Output of a DFT surrogate for possibly hypothetical materials (not first-principles results)

[ML-r²SCAN] anti-ThCr2Si2-type La₂BiO₂, pair of Bi_La and La_Bi antisite defects, charge: 0: total energy change on exchanging the positions of two nearby atoms = 8.1 eV
[ML-r²SCAN] Y3GaO6 [Cmc21], Ga and Y on each other's sites, charge: 0: total energy change on exchanging the positions of two nearby atoms = 2.4 eV
[ML-r²SCAN] TiFe2 [P63/mmc], Fe and Ti on each other's sites, charge: 0: total energy change on exchanging the positions of two nearby atoms = 1.2 eV
[ML-r2SCAN+rVV10] BaGeSe₂ [R3m], pair of Ge_Ba and Ba_Ge antisite defects, charge: 0: total energy change on exchanging the positions of two nearby atoms = 0.8 eV
[ML-r²SCAN] ScRh5 [P6/mmm], Rh and Sc on each other's sites, charge: 0: total energy change on exchanging the positions of two nearby atoms = 1.7 eV
[ML-r²SCAN] NaCuO₂ [P2₁/c], pair of Cu_Na and Na_Cu antisite defects, charge: 0: total energy change on exchanging the positions of two nearby atoms = 2.1 eV
[ML-r²SCAN] Zr₃Ti₃Pd₂ [R3̄m], pair of Pd_Ti and Ti_Pd antisite defects, charge: 0: total energy change on exchanging the positions of two nearby atoms = 0.6 eV
[ML-r²SCAN] V₂NiSn₅ [I4/mmm], pair of Ni_Sn and Sn_Ni antisite defects, charge: 0: total energy change on exchanging the positions of two nearby atoms = 1.7 eV
[ML-r²SCAN] Ca2Nb5O9 [Pmna], Ca and Nb on each other's sites, charge: 0: total energy change on exchanging the positions of two nearby atoms = 4.5 eV
[ML-r²SCAN] Mg₁₀BeZn₂Te₃O₂₂ [C2/c], pair of Mg_Be and Be_Mg antisite defects, charge: 0: total energy change on exchanging the positions of two nearby atoms = 0.7 eV
[ML-r²SCAN] Cu₂V₃CeS₈ [Pmna], V–Ce exchange defect, charge: 0: total energy change on exchanging the positions of two nearby atoms = 1.9 eV
[ML-r²SCAN] YCu4Al8 [I4/mmm], Al and Cu on each other's sites, charge: 0: total energy change on exchanging the positions of two nearby atoms = 0.5 eV
[ML-r²SCAN] Hf₅Al₄ [P6₃/mcm], pair of Al_Hf and Hf_Al antisite defects, charge: 0: total energy change on exchanging the positions of two nearby atoms = 1.5 eV
[ML-r²SCAN] VZn₁₆ [Cmcm], V–Zn exchange defect, charge: 0: total energy change on exchanging the positions of two nearby atoms = 1.1 eV
[ML-r²SCAN] Zr3Co2Au [P4/mmm], Au and Zr on each other's sites, charge: 0: total energy change on exchanging the positions of two nearby atoms = 1.4 eV
[ML-r²SCAN] MgAlON [Pmc2₁], pair of Al_Mg and Mg_Al antisite defects, charge: 0: total energy change on exchanging the positions of two nearby atoms = 0.9 eV
[ML-r2SCAN+U] CaMn₇S₁₂ [Im3̄], pair of Ca_Mn and Mn_Ca antisite defects, charge: 0: total energy change on exchanging the positions of two nearby atoms = 1.3 eV
[ML-r²SCAN] AuCr₂Se₄ [Fd3̄m], pair of Au_Cr and Cr_Au antisite defects, charge: 0: total energy change on exchanging the positions of two nearby atoms = 1.5 eV
[ML-r²SCAN] Sc₅Hf₃N₈ [R3̄m], pair of Hf_Sc and Sc_Hf antisite defects, charge: 0: total energy change on exchanging the positions of two nearby atoms = 0.0 eV
[ML-r²SCAN] YSc₇In₈N₁₆ [P1̄], pair of Sc_In and In_Sc antisite defects, charge: 0: total energy change on exchanging the positions of two nearby atoms = -0.3 eV
[ML-r2SCAN+U] La2FeO4 [I4/mmm], Fe and La on each other's sites, charge: 0: total energy change on exchanging the positions of two nearby atoms = 4.0 eV
[ML-r²SCAN] Ba₃In₃As₂Pd₂ [P6₃mc], pair of Ba_In and In_Ba antisite defects, charge: 0: total energy change on exchanging the positions of two nearby atoms = 1.6 eV
[ML-r²SCAN] Ba₂Np₃PaAg₄S₁₄ [I4/mmm], pair of Ag_Pa and Pa_Ag antisite defects, charge: 0: total energy change on exchanging the positions of two nearby atoms = 1.5 eV
[ML-r²SCAN] ScHf₂Rh₃ [P4/mmm], pair of Hf_Rh and Rh_Hf antisite defects, charge: 0: total energy change on exchanging the positions of two nearby atoms = 2.1 eV